Estimates, from a fitted model

Columns: ML-estimated band gap [eV]; ML-estimated highest optical phonon frequency [cm^-1]; ML-estimated Debye characteristic temperature [K]; ML-estimated Vickers hardness H_V [GPa]
Mg0.61Cd2.39P2 (space group #137): 1.0, 313, 255, 2.6
InAsS: 1.2, 309, 249, 1.8
NaGd(IO3)4: 4.3, 814, 244, 2.9
AgHgAs0.9Sb0.1S3: 1.9, 378, 165, 1.1
AsMgVO5: 2.2, 1011, 467, 6.3
Cu2Ni2Se6Ge: 0.65, 274, 232, 2.6
NiO2 (space group Pnnm): 0.61, 680, 558, 12
Sr3Al2N4 (space group Pnna): 2.9, 729, 430, 8
CuFe0.9486Mn0.0514S2: 0.53, 361, 297, 1.9
B2Te5Ge2: 0.9, 709, 188, 2.4
GeB6 (space group #166): 1.4, 1159, 698, 23
K2Al3P3O13: 7.4, 1212, 450, 5.0
SmTlTe2: 0.9, 131, 155, 1.3
Cd2Ga2Se5: 2.1, 289, 199, 2.0
SrEr2NiO5: 2.6, 767, 382, 7.9
Hg0.92Cd0.08S: 1.3, 323, 153, 0.79
NdVSe2O8: 2.7, 932, 352, 4.5
Li1.8Rb0.2PdO3 (space group C2/m): 1.7, 600, 429, 5.5
Sm2Pb2O7: 2.7, 648, 376, 9
PrTaO4: 4.4, 816, 404, 6.8
MgAl4Sb4Se: 1.7, 365, 272, 3.4
Dy2.2Ho0.8TaO7: 4.5, 856, 428, 9
TiSO: 1.2, 601, 435, 4.1
Tb0.99Ho3Er0.01S6 (space group #11): 2.2, 346, 281, 3.4
NaHg0.06Bi0.94S2: 1.0, 263, 227, 1.0
Pb0.95Sr0.05S: 0.56, 87.8, 195, 0.71
Ca3Si0.14Ge0.86O: 0.8, 395, 434, 5.3
ZnGa2BiPO4: 2.0, 806, 309, 6.4
NbAg3Se4: 2.0, 289, 159, 1.4
OsCa2HoCo2O8: 1.0, 720, 404, 8
YFeO2Se: 1.2, 562, 317, 4.9
Ag2Zn2S3: 2.1, 351, 231, 1.2